Estimated by a model fitted to DFT

tetragonal CuAlS₂ (110)/rhombohedral RbNdS₂ (101̄4) by estimated r2SCAN+rVV10 -> work of separation 0.6 J/m²
Imm2 Cu2SnTe3(010) on P63mc GaN(10-10) by estimated r2SCAN+rVV10 (remark: this method failed a lab check: work of separation) -> work of separation 0.6 J/m²
cubic NbC (100)/hexagonal GaS (0001) by estimated r2SCAN+rVV10 (remark: this method failed a lab check: work of separation) -> work of separation 0.6 J/m²
zinc-blende AlSb (110)/tetragonal GeO₂ (110) by estimated r2SCAN+rVV10 -> work of separation 1.3 J/m²
Pm-3m Ti3AlN(100) on Pm-3m HoHg(100) by estimated r2SCAN+rVV10 -> work of separation 2.7 J/m²
B-ended YB₂ (0001) (aluminium diboride type)–Al₃Sc (111) interface by estimated r2SCAN+rVV10 (remark: this method has passed no lab check, and failed one on pairs that react) -> work of separation 4.3 J/m²
Fe(110) on RuO2(110) (rutile structure) by estimated r2SCAN+rVV10 (remark: this method has passed no lab check, and failed one on pairs that react) -> work of separation 3.6 J/m²
cubic NiAl (110)/tetragonal Si₃Ge (112) [diamond structure (110)] by estimated r2SCAN+rVV10 (remark: this method failed a lab check: work of separation) -> work of separation 2.5 J/m²
L21 Co₂FeAl (111)/orthorhombic YGe (010) by estimated r2SCAN+rVV10 -> work of separation 3.2 J/m²
rhombohedral Zr₃O (0001)/SiO₂ (101) [I4̄2d] by estimated r2SCAN+rVV10 (remark: this method failed a lab check: work of separation) -> work of separation 3.1 J/m²
hexagonal WSe₂ (0001)/cubic Rb₂Se (111) by estimated r2SCAN+rVV10 -> work of separation 0.2 J/m²
AuCu3-type TmIn₃ (100)/cubic MgAg (110) by estimated r2SCAN+rVV10 -> work of separation 1.7 J/m²
V-ended V₃Si (001) (A15 type)–Ce (111) interface by estimated r2SCAN+rVV10 (remark: this method has passed no lab check, and failed one on pairs that react) -> work of separation 3.2 J/m²
TiO2-ended BaTiO₃ (001) (cubic perovskite type)–Na (110) interface by estimated r2SCAN+rVV10 (remark: this method failed a lab check: a work of adhesion's change between two substrates) -> work of separation 1.5 J/m²
bcc W (110)/tetragonal NiF₂ (110) by estimated r2SCAN+rVV10 (remark: this method failed a lab check: work of separation) -> work of separation 1 J/m²
δ-NbN (100)/tetragonal Ba₂OTe (001) by estimated r2SCAN+rVV10 (remark: this method failed a lab check: work of separation) -> work of separation 0.7 J/m²
P-421c Pd4S(100) on Im-3m W(111) by estimated r2SCAN+rVV10 -> work of separation 4.7 J/m²
tetragonal Th₂N₂Te (102)/rhombohedral NaLuS₂ (101̄4) by estimated r2SCAN+rVV10 -> work of separation 0.9 J/m²
orthorhombic YGe₃ (010)/rhombohedral RbDyS₂ (101̄1) by estimated r2SCAN+rVV10 (remark: this method failed a lab check: work of separation) -> work of separation 1.2 J/m²
hexagonal Mg (101̄0)/cubic TbHg (110) by estimated r2SCAN+rVV10 -> work of separation 1.7 J/m²
W₅Si₃ (101) (W5Si3 type)–V (110) interface by estimated r2SCAN+rVV10 (remark: this method has passed no lab check, and failed one on pairs that react) -> work of separation 5.1 J/m²
C2/m Ta2Te3(20-1) on P42/mmc PtS(101) by estimated r2SCAN+rVV10 (remark: this method failed a lab check: work of separation) -> work of separation 0.5 J/m²
Pm-3m TbMg(111) on Fd-3m Ge(111) by estimated r2SCAN+rVV10 (remark: this method failed a lab check: work of separation) -> work of separation 2.5 J/m²
Pbcn Mo2C(010) on Pnma Ir2Si(100) by estimated r2SCAN+rVV10 -> work of separation 5.2 J/m²
tetragonal TiAlN₂ (110) [rock salt (100)]/defect chalcopyrite ZnIn₂Se₄ (100) by estimated r2SCAN+rVV10 (remark: this method failed a lab check: work of separation) -> work of separation 0.9 J/m²
Fm-3m Pt(111) on P4/mbm Ta3B2(110) by estimated r2SCAN+rVV10 -> work of separation 6.2 J/m²
hexagonal Ti₂GaC (0001)/orthorhombic CrSBr (001) by estimated r2SCAN+rVV10 (remark: this method failed a lab check: work of separation) -> work of separation 1 J/m²
rock-salt HoS (100)/orthorhombic CsCuO (110) by estimated r2SCAN+rVV10 (remark: this method failed a lab check: work of separation) -> work of separation 0.6 J/m²
Pm-3m VRh3(111) on Pnma GdGaO3(110) by estimated r2SCAN+rVV10 (remark: this method failed a lab check: work of separation) -> work of separation 2.2 J/m²
Pm-3m FeCo(110) on P63/m Nb3Se4(10-10) by estimated r2SCAN+rVV10 -> work of separation 2 J/m²
Pm-3m BaSnO3(110) on Fm-3m Cs2PtCl6(110) by estimated r2SCAN+rVV10 -> work of separation 0.3 J/m²
MoSi2-type TaNi₂ (112)/cubic Pd₃Sn (100) by estimated r2SCAN+rVV10 -> work of separation 4.5 J/m²